Values estimated by a neural network for real and hypothetical materials (not calculations):

crystal & functional & remark & E_form [eV/atom] \\
\hline
melt-quenched amorphous Se0.75Si0.17Ge0.08 & ML-r²SCAN+D3 & a learned potential made the glass & -0.2 \\
melt-quenched amorphous Te0.33As0.26Ge0.2Si0.17Se0.04 & ML-r²SCAN+D3 & a learned potential made the glass & 0.1 \\
melt-quenched amorphous Si0.38La0.35Ti0.27O1.82 & ML-r2SCAN & a learned potential made the glass & -3.3 \\
melt-quenched amorphous Se0.7Si0.24As0.06 & ML-r²SCAN+D3 & a learned potential made the glass & -0.3 \\